Surrogate-model predictions for known or invented materials (not first-principles results)

Calculations on the (10-13) surface of MgI2 in P-3m1 with ML-r2SCAN+rVV10 yield a VBM depth below vacuum of 6.64 eV.
Calculations on Al1 O4 V1(310) in Cmcm, #63 (from the bulk band edges) with ML-r2SCAN yield a VBM depth below vacuum of 8.57 eV.
Calculations on CuMnO2 in C2/m with ML-r2SCAN+U and HSE06 yield a static dielectric constant κ of 9.8.
With ML-r2SCAN, we obtain for Hf2 Rh1 Ti1 in P4/mmm, #123 a rigidity modulus of 58 GPa.
Calculations on Mo1 O3 Sn1 in R-3, #148 with ML-DD-r2SCANH with spin-orbit coupling yield a predicted bandgap energy of 1.97 eV.
Calculations on a Cu vacancy (V(Cu)) in Cs4 Cu1 F12 Rh1 in Cc, #9 with ML-r2SCAN with HSE06 band edges (remark: further charges may be stable) yield a trap level Et − Ev (0/+) of 0.66 eV.
Calculations on largely disordered Ca3Ba/alumina with ML-r2SCAN (remark: a learned potential made the glass; this method failed a lab check) yield an eWF of 3.15 eV.
With ML-r2SCAN, we obtain for La1 Ni1 Pt2 Ru1 Sr1 in P21/c, #14 an E_f of -0.59 eV per atom.